| crystal | method | remark | work of separation W_sep [J/m2] |
|---|---|---|---|
| Cr (110)/Si-terminated La2SiO5 (010) | ML-r2SCAN+rVV10 | this method failed a lab check | 1.4 |